Surrogate-model predictions

| Crystal | Functional | Remark | Work of separation [J/m²] |
|---|---|---|---|
| cubic AlAs(110)/tetragonal CdSiAs2(110) interface | ML-estimated r²SCAN+rVV10 | - | 1.66 |
| hcp Lu(10-11)/cubic PbSe(110) interface | ML-estimated r²SCAN+rVV10 | this method failed a lab check: work of separation | 2.15 |
| cubic Fe(100)/fcc Cu(111) interface | ML-estimated r²SCAN+rVV10 | - | 3.18 |
| Fm-3m Cu(110) on I23 Bi12GeO20(110) | ML-estimated r²SCAN+rVV10 | this method failed a lab check: work of separation | 1.04 |
| Pm-3m CuAu3(110) on P4mm PbTiO3(100) | ML-estimated r²SCAN+rVV10 | this method failed a lab check: work of separation | 1.11 |
| fcc Au(111)/cubic Fe4N(110) interface | ML-estimated r²SCAN+rVV10 | - | 3.18 |
| P-6m2 WC(10-10) on P-3m1 Ba3MgNb2O9(01-11) | ML-estimated r²SCAN+rVV10 | this method failed a lab check: work of separation | 1.4 |
| bcc Ta(110)/tetragonal Ga2AsP(112) [zincblende (110)] interface | ML-estimated r²SCAN+rVV10 | this method failed a lab check: work of separation | 2.77 |
| monoclinic TaSb2(10-1)/fcc Cu(100) interface | ML-estimated r²SCAN+rVV10 | - | 1.74 |
| tetragonal MnGa(001)/cubic Yb(100) interface | ML-estimated r²SCAN+rVV10 | - | 2.3 |
| Pnma NiSi(001) on Pm-3m TiIr3(110) | ML-estimated r²SCAN+rVV10 | - | 4.92 |
| orthorhombic PdF4(110)/rhombohedral AgScO2(0001) interface | ML-estimated r²SCAN+rVV10 | - | 1.67 |